CaCrO4(100) (I41/amd) on PbS(100) (Fm-3m) by ML-r2SCAN+rVV10 with HSE06 band edges => valence-band offset (film minus the substrate) -3.59 eV
NaHoS2(0001) (R-3m) on CuBSe2(101) (I-42d) by ML-r2SCAN+rVV10 with HSE06 band edges (remark: 4f levels left out) => valence-band offset (film minus the substrate) -0.70 eV
BN(0001) (P63/mmc) on AlSb(111)B (F-43m) by ML-r2SCAN+rVV10 with HSE06 band edges => valence-band offset (film minus the substrate) -2.75 eV
Fm-3m LuN(100) on Fm-3m MgO(100) by ML-r2SCAN+rVV10 with HSE06 band edges => valence-band offset (film minus the substrate) 2.86 eV
BN(0001) (P63/mmc) on InGaP2(112) (P-4m2) [zincblende (110)] by ML-r2SCAN+rVV10 with HSE06 band edges => valence-band offset (film minus the substrate) -1.37 eV
I41/amd TiO2(101) on Pna21 ZnCl2(010) by ML-r2SCAN+rVV10 with HSE06 band edges => valence-band offset (film minus the substrate) -0.34 eV
MgTa2O6(100) (P42/mnm) on GaS(0001) (P-6m2) by ML-r2SCAN+rVV10 with HSE06 band edges => valence-band offset (film minus the substrate) -2.80 eV
PbI2(0001) (P63mc) on PtS(101) (P42/mmc) by ML-r2SCAN+rVV10 with HSE06 band edges => valence-band offset (film minus the substrate) -1.23 eV
GeO2(101) (P42/mnm) on RbDyO2(0001) (R-3m) by ML-r2SCAN+rVV10 with HSE06 band edges (remark: 4f levels left out) => valence-band offset (film minus the substrate) -2.88 eV
La4Ti3O12(10-14) (R-3) on Mg2NF(001) (I41/amd) by ML-r2SCAN+rVV10 with HSE06 band edges => valence-band offset (film minus the substrate) -1.85 eV
CaF2(110) (Fm-3m) on Si3Ge(110) (P-4m2) [diamond structure (100)] by ML-r2SCAN+rVV10 with HSE06 band edges => valence-band offset (film minus the substrate) -6.38 eV
Ba2CaWO6(101) (I4/m) on Te2SO7(010) (Pmn21) by ML-r2SCAN+rVV10 with HSE06 band edges => valence-band offset (film minus the substrate) 3.53 eV